Calculated results with some random noise added

Task: estimate the approximate DFT (r2SCAN) result for migration of the $\mathrm{Sc_{Ge}}$–$\mathrm{V_{Ge}}$ pair in rutile germanium dioxide (space group P4$_{2}$/mnm, tetragonal) (q = -5) (remark: The guest and the vacancy have formal charges of one sign, so they may repel, and be kept together only by the definition).
Answer: migration barrier (along [0 0 1]) 2.76 eV

Q: What does approximate DFT (r2SCAN) give for $\mathrm{Cr_{i}}$ diffusion in polar orthorhombic hafnium oxide (space group Pca2$_{1}$, orthorhombic) (q = 0, unpaired electrons: 2) (remark: If the spin changes on the way, to 4 unpaired electrons, the barrier in r2SCAN could be as low as 1.75 eV; If the spin changes on the way, to 4 unpaired electrons, the barrier in HSE06 could be as low as 1.60 eV)?
A: The migration barrier (along [0 0 1]) is 2.74 eV.

Q: What does approximate DFT (r2SCAN) give for migration of the $\mathrm{Zr_{Ga}}$–$\mathrm{V_{Ga}}$ pair in β-gallium oxide (space group C2/m, monoclinic) (q = -2) (remark: r2SCAN's barrier changed by -0.36 eV from the smaller supercell to the larger, so it may not be converged in the cell's size)?
A: The migration barrier (along [0 1 0]) is 2.34 eV.

Task: estimate the approximate DFT (r2SCAN) result for $\mathrm{Si_{i}}$ diffusion in bulk 2H-tungsten diselenide (space group P6$_{3}$/mmc, hexagonal) (q = 0).
Answer: migration barrier (within the (0 0 1) plane) 1.5 eV

Q: What does approximate hybrid DFT (HSE06) give for $\mathrm{C_{i}}$ diffusion in rhombohedral yttrium oxyfluoride (space group R-3m, rhombohedral) (q = +4) (remark: In r2SCAN a form with the displaced host atom further from the guest, or the host further rearranged, lies up to 0.2 eV below the lowest compact form; In r2SCAN the search met a form with two or more host atoms on other elements' sites, 1.8 eV under the path's top)?
A: The migration barrier (within the (0 0 1) plane) is 0.84 eV.

Q: What does approximate hybrid DFT (HSE06) give for $\mathrm{B_{i}}$ diffusion in indium phosphide (InP) (q = +1)?
A: The migration barrier (in all three dimensions) is 0.4 eV.

Task: estimate the approximate hybrid DFT (HSE06) result for $\mathrm{Mo_{i}}$ diffusion in zinc selenide (ZnSe) (q = +3, unpaired electrons: 3).
Answer: migration barrier (in all three dimensions) 1.83 eV

Q: What does approximate DFT (r2SCAN) give for Y migration by the vacancy mechanism in BAs (space group F-43m) (zinc-blende, on B's site, paired with a vacancy of B, charge -3) (remark: In r2SCAN the search met a form with two or more host atoms on other elements' sites, 1.8 eV under the path's top)?
A: The migration barrier (in all three dimensions) is 3.27 eV.

Task: estimate the approximate DFT (r2SCAN) result for Li migration by the interstitial mechanism in ZnS (space group F-43m) (zinc-blende, charge +1).
Answer: migration barrier (in all three dimensions) 0.99 eV